Estimates for ideal, clean interfaces

- C2/m Ti8Se3(20-1) on F-43m AlAs(110): ML-predicted r2SCAN+rVV10 (remark: this method failed a lab check: work of separation) W_sep 2.66 J m⁻²
- YScO3(001)/Ga2AsP(112) [zincblende (110)] stack: ML-predicted r2SCAN+rVV10 W_sep 1.62 J m⁻²
- Nb3Si(110)/Li(100) stack: ML-predicted r2SCAN+rVV10 W_sep 1.89 J m⁻²
- TeO3(0001)/Si2N2O(010) stack: ML-predicted r2SCAN+rVV10 W_sep 3.03 J m⁻²
- P-3m1 Ta2C(01-11) on C2/m ZnV2O6(201): ML-predicted r2SCAN+rVV10 (remark: this method failed a lab check: work of separation) W_sep 2.61 J m⁻²
- I4/mcm CoSn2(101) on Fm-3m Al(100): ML-predicted r2SCAN+rVV10 W_sep 1.55 J m⁻²
- P42/mnm CoGa3(001) on Cmcm NiB(010): ML-predicted r2SCAN+rVV10 W_sep 2.7 J m⁻²
- SrCaSn(001)/MoSe2(0001) stack: ML-predicted r2SCAN+rVV10 W_sep 0.64 J m⁻²